Surrogate-model predictions

Compound & Space group & System & Theory & Remark & Result \\
\hline
4H-silicon carbide & - & migration of the As$_{C}$–V$_{C}$ pair, +1 charge state & ML-HSE06 hybrid DFT & - & migration barrier 5.42 eV \\
monoclinic hafnium oxide & No. 14 & complex formed by a Nb-for-Hf substitution and F at an interstitial site & surrogate HSE06 hybrid DFT & shallow levels aren't counted & trap depth E$_{c}$ − E$_{t}$ (0/+) 4.79 eV \\